| compound | space group | theory | formation energy [eV/atom] |
|---|---|---|---|
| HfSSe | P2_1/m, #11 | ML-r²SCAN+D4 | -1.7 |